Crystal  Symmetry  System  Theory  Remark  Result
BaGe6(0001)  R-3m, No. 166  -  ML-DFT (r2SCAN)  -  adsorption energy of H by r2SCAN -0.21 eV
gold in tantalum at 750 K  -  -  ML-DFT (r2SCAN)  -  free energy of segregation to grain boundaries -0.53 eV
Cu(111)/Si2N2O(110) interface  -  -  ML-r2SCAN+rVV10  this method failed a lab check  work of separation 1.63 J/m²
bilayer AuTc  -  -  ML-r2SCAN+rVV10  this method failed a lab check  work of separation 0.441 J/m²
ZnSe/AlAs1−xSbx (x = 0.25), (110) orientation, at the in-plane lattice constant of GaAs  -  -  ML-HSE06 + spin-orbit coupling  this method failed a lab check  electron barrier from the first layer into the second 0.02 eV
orthorhombic CaSnO3  -  lithium incorporated on the calcium sublattice, optimal growth conditions for forming the defect  ML-r2SCAN with HSE06 band edges  further charges may be stable  formation energy with Fermi level in mid gap 1.15 eV
Ge2MoS7  Pc, No. 7  -  ML-r2SCAN+rVV10  -  shear modulus 12.3 GPa
MgAg2P2(11-20)  P-3m1, No. 164  -  ML-DFT (r2SCAN)  -  work function 4.75 eV